Estimates from a network trained on simulations (not calculations):

1. MnRuO4 in #13, vacancy-mediated O self-diffusion, ion charge: -2, path: the easiest: ML-r2SCAN on a learned potential's paths diffusion energy barrier 1.17 eV
2. RbK(OH)Cl in #11, Rb interstitial migration, ion charge: 3, path: the easiest: ML-HSE06 on a learned potential's paths diffusion energy barrier 0.27 eV
3. AlSi2 in #225, Si interstitial migration, path: the easiest: ML-r2SCAN on a learned potential's paths diffusion energy barrier 0.49 eV
4. Zr2V3Ge4 in #14, vacancy-mediated vanadium self-diffusion, path: the easiest: ML-r2SCAN on a learned potential's paths diffusion energy barrier 2.44 eV